Machine-learning estimates, not calculations

Q: What does ML-predicted HSE06 give for Be on the B sublattice directly beside an interstitial Fe atom in BN in F-43m?
A: The pair binding energy at total charge 0 is 1.23 eV.

Q: What does ML-predicted HSE06 give for Ca occupying one Hf site as a nearest neighbour of Ca substituting for Hf in monoclinic HfO2 (remark: shallow levels aren't counted)?
A: The transition level above valence band (-1/-2) is 1.1 eV.

Q: What does surrogate r2SCAN give for Cr(Si) diffusing via V(Si) in charge state +3 in SiC in F-43m (3C)?
A: The migration energy is 6 eV.

Q: What does ML-estimated HSE06 give for an extra N atom between lattice sites paired with one Pt atom in place of a host Si atom at nearest-neighbour distance in silicon (remark: shallow levels aren't counted)?
A: The +1/0 thermodynamic level (from VBM) is 0.34 eV.

Task: estimate the estimated HSE06 result for the N_O substitutional defect next to the Re-on-Al substitution in corundum (Al2O3).
Answer: equilibrium binding energy at the conduction band's bottom -0.69 eV

Q: What does estimated HSE06 give for substitutional Y on the In site immediately neighbouring the La_In substitutional defect in bixbyite In2O3 (remark: shallow levels aren't counted)?
A: The +1/0 level, VBM-referenced is 0.41 eV.

Task: estimate the ML-estimated r2SCAN result for Sb_Ga–V_Ga pair [-1] in Ga2O3 (β-phase).
Answer: hopping barrier for long-range diffusion 2.97 eV

Task: estimate the ML-predicted HSE06 result for C at a site normally held by Ga with the C_i defect as its nearest neighbour in wurtzite GaN in P63mc.
Answer: pair binding energy at total charge -1 3.44 eV